Estimates, from a fitted model

Columns: ML-estimated static dielectric constant; ML-estimated volume per atom [Å³]; ML-estimated polycrystalline bulk modulus [GPa]
KNaW2SO10, 10, 14.3, 40
Na5ScMo4O16, 8.0, 14.5, 49
Ag2MnP2O7, 9, 12.4, 74
KCsSeO4, 6.6, 19.6, 24
V2FeF13, 6.0, 13.5, 18
CdSi2, 18, 20, 69
Na2SrTiO4, 12, 14.1, 70
BaSiCdS4, 10, 25, 38
Ti0.7Zr0.3O2 (I4_1/amd), 45, 11.5, 180
Rb2TcBr6, 7.5, 32, 15
GdErTa2TeO10, 20, 13.5, 130
HoTaIrS6, 18, 19.6, 63
DySrO3, 20, 15.2, 120
K2LiSb, 11, 34, 17
RbGaSiO4, 6.4, 15.6, 52
BaCd3P2O9, 11, 13.4, 90
LiNbNiO4, 14, 10.6, 130
Cd2As2H4O9, 7.8, 11.4, 53
Ba2Ho0.99Gd0.01NbSm0.018O6.04, 40, 15.0, 150
NI3, 6.6, 37, 8
Y2ZnO4, 12, 14.2, 140
Li3Ta0.7Sb0.3Al0.076O4.115, 16, 9.3, 100
Na2La2Zr3O10 (I4/mmm), 33, 14.0, 120
ScAl3B4O12, 10, 8.7, 190